Machine-learning estimates, not calculations

Calculations on Sn (100)/MgWO4 (010) (wolframite type) with estimated r2SCAN+rVV10 (remark: this method failed a lab check: a work of adhesion's change between two substrates) yield a work of separation of 0.37 J/m^2.

Calculations on NbBO4 (100) (I41/amd) with a Li2O (111) (Fm-3m) overlayer with estimated r2SCAN+rVV10 yield a work of separation of 1.35 J/m^2.

With estimated r2SCAN+rVV10, we obtain for YMg (100) (Pm-3m) with a LuRh2 (111) (Fd-3m) overlayer a work of separation of 3.74 J/m^2.

With estimated r2SCAN+rVV10, we obtain for I4/mmm VNi3(101) on Pm-3m FeRh(100) a work of separation of 4.91 J/m^2.

With estimated r2SCAN+rVV10, we obtain for ZnWO4 (010) (P2/c) with a CuAu3 (111) (Pm-3m) overlayer (remark: this method failed a lab check: work of separation) a work of separation of 0.65 J/m^2.

Calculations on P-3m1 Ta2C(0001) on Pm-3m ErMg(100) with estimated r2SCAN+rVV10 yield a work of separation of 3.14 J/m^2.

With estimated r2SCAN+rVV10, we obtain for CoAl (111) (Pm-3m) with a Ti3Se4 (10-10) (P63/m) overlayer a work of separation of 2.65 J/m^2.

Calculations on NaScO2 (10-11) (R-3m) with an Al (111) (Fm-3m) overlayer with estimated r2SCAN+rVV10 (remark: this method failed a lab check: work of separation) yield a work of separation of 0.98 J/m^2.

Calculations on YGa2 (0001) (P6/mmm) with a Pt3Ge2 (001) (Pnma) overlayer with estimated r2SCAN+rVV10 yield a work of separation of 2.84 J/m^2.

Calculations on Th (111) (Fm-3m) with a LaB6 (111) (Pm-3m) overlayer with estimated r2SCAN+rVV10 yield a work of separation of 2.27 J/m^2.

Calculations on FeSi (110) (P213) with a TiN (100) (Fm-3m) overlayer with estimated r2SCAN+rVV10 (remark: this method failed a lab check: work of separation) yield a work of separation of 2.04 J/m^2.

With estimated r2SCAN+rVV10, we obtain for NbIr3 (110) (Pm-3m) with a Nb2AlC (0001) (P63/mmc) overlayer a work of separation of 6.29 J/m^2.

Calculations on TaP (001) (I41md) with a NbRu (101) (P4/mmm) overlayer with estimated r2SCAN+rVV10 yield a work of separation of 4.87 J/m^2.

With estimated r2SCAN+rVV10, we obtain for Co2B (101) (I4/mcm) with an YSi (010) (Cmcm) overlayer a work of separation of 3.25 J/m^2.

With estimated r2SCAN+rVV10, we obtain for Fd-3m LaPt2(111) on Pnma GeS(100) (remark: this method failed a lab check: work of separation) a work of separation of 1.65 J/m^2.

With estimated r2SCAN+rVV10, we obtain for Mo (111) (Im-3m) with a BaAg5 (0001) (P6/mmm) overlayer a work of separation of 2.56 J/m^2.

Calculations on PtSi (101) (Pnma) with a ScGe (010) (Cmcm) overlayer with estimated r2SCAN+rVV10 yield a work of separation of 2.85 J/m^2.

With estimated r2SCAN+rVV10, we obtain for Fe3O4 (100) (Fd-3m) with a Ti3InN (100) (Pm-3m) overlayer a work of separation of 4.41 J/m^2.

With estimated r2SCAN+rVV10, we obtain for TmIn3 (111) (Pm-3m) with a Ti3AlN (110) (Pm-3m) overlayer a work of separation of 3.03 J/m^2.

With estimated r2SCAN+rVV10, we obtain for LaCuOS (102) (P4/nmm) with a VIr3 (100) (Pm-3m) overlayer (remark: this method failed a lab check: work of separation) a work of separation of 2.69 J/m^2.

With estimated r2SCAN+rVV10, we obtain for NiSb2 (010) (Pnnm) with a Ni3P (110) (I-4) overlayer a work of separation of 1.68 J/m^2.

Calculations on Ir (100) (Fm-3m) with a TaB2 (0001) (P6/mmm) overlayer with estimated r2SCAN+rVV10 yield a work of separation of 7.28 J/m^2.

With estimated r2SCAN+rVV10, we obtain for ZrTe (10-10) (P-6m2) with a TaO2 (110) (P42/mnm) overlayer a work of separation of 0.48 J/m^2.

With estimated r2SCAN+rVV10, we obtain for Nb (110) (Im-3m) with a B13C2 (01-12) (R-3m) overlayer a work of separation of 5 J/m^2.

Calculations on LaPt2 (111) (Fd-3m) with a Cu3Au (111) (Pm-3m) overlayer with estimated r2SCAN+rVV10 yield a work of separation of 2.99 J/m^2.

With estimated r2SCAN+rVV10, we obtain for Sm2O2S (0001) (P-3m1) with a SrZrN2 (10-14) (R-3m) overlayer a work of separation of 1.14 J/m^2.

Calculations on SrTl (110) (Pm-3m) with a ZrTe (10-10) (P-6m2) overlayer with estimated r2SCAN+rVV10 yield a work of separation of 1.02 J/m^2.

Calculations on NiSb2 (010) (Pnnm) with a Ti5Al2C3 (0001) (R-3m) overlayer with estimated r2SCAN+rVV10 yield a work of separation of 2.9 J/m^2.

With estimated r2SCAN+rVV10, we obtain for LuS (100) (Fm-3m) with a LaS (100) (Fm-3m) overlayer a work of separation of 0.77 J/m^2.

Calculations on PrOI (001) (P4/nmm) with a Ti2O (10-10) (P-3m1) overlayer with estimated r2SCAN+rVV10 (remark: this method failed a lab check: work of separation) yield a work of separation of 0.81 J/m^2.

With estimated r2SCAN+rVV10, we obtain for CeO2 (111) (Fm-3m) with a FeNi3 (111) (Pm-3m) overlayer (remark: this method failed a lab check: work of separation) a work of separation of 1.98 J/m^2.

Calculations on NiB (111) (Cmcm) with a NiAl (110) (Pm-3m) overlayer with estimated r2SCAN+rVV10 yield a work of separation of 3.44 J/m^2.